Surrogate-model predictions

surrogate HSE06 run on theta-Al2O3, C in place of one Al atom next to substitutional F on the O sublattice (remark: shallow levels aren't counted) finished: E_C − ε(-2/-3) = 0.45 eV
ML-estimated HSE06 run on monoclinic ZrO2 (space group P21/c), Zn at a site normally held by Zr with one Lu atom in place of a host Zr atom as its nearest neighbour (remark: shallow levels aren't counted) finished: +1/0 thermodynamic level below the CBM = 4.72 eV
ML-estimated HSE06 run on zinc-blende CdTe, complex of C replacing a Te atom and Ga substituting for Cd (remark: shallow levels aren't counted) finished: ε(+1/-1) measured down from the conduction band edge = 1.34 eV
ML-HSE06 run on zinc-blende ZnSe, nearest-neighbor pair of a vacancy on the Zn site and an In_Zn substitution (remark: shallow levels aren't counted) finished: transition level below conduction band (+1/0) = 2.08 eV
ML-HSE06 run on alpha-quartz SiO2 (space group P3221), 1NN complex of a vacancy on the Si sublattice with an interstitial H atom (remark: shallow levels aren't counted) finished: E_C − ε(-1/-2) = 2.89 eV
ML-estimated HSE06 run on ZrSiO4 (space group I41/amd), Ag_Si-Be_Si complex (remark: shallow levels aren't counted) finished: ε(-1/-2) measured down from the conduction band edge = 4.51 eV
ML-HSE06 run on monoclinic HfO2, complex of Mo substituting for Hf and a Cu interstitial (remark: shallow levels aren't counted) finished: energy of the +4/+3 transition below the conduction band bottom = 3.96 eV
surrogate HSE06 run on zinc-blende ZnS, single H interstitial directly beside a single F atom replacing S (remark: shallow levels aren't counted) finished: transition level below conduction band (+2/0) = 1.98 eV
ML-predicted HSE06 run on cubic Y2O3, nearest-neighbor pair of Se replacing an O atom and Ag substituting for Y (remark: shallow levels aren't counted) finished: depth of the 0/-1 level below the CBM = 3.57 eV
ML-estimated HSE06 run on β-Si3N4, As_N-La_Si pair (remark: shallow levels aren't counted) finished: +4/+3 transition level relative to the CBM (downward) = 5.76 eV
surrogate HSE06 run on 4H-SiC, substitutional N on the C site and a single Mn interstitial on neighbouring sites (remark: shallow levels aren't counted) finished: +2/+1 thermodynamic level below the CBM = 1.7 eV
ML-predicted HSE06 run on zinc-blende SiGe, one Be atom in place of a host Ge atom in the first coordination shell of the Ru_Si substitutional defect, an ordered alloy (remark: shallow levels aren't counted) finished: CBM-referenced depth of ε(0/-1) = 0.28 eV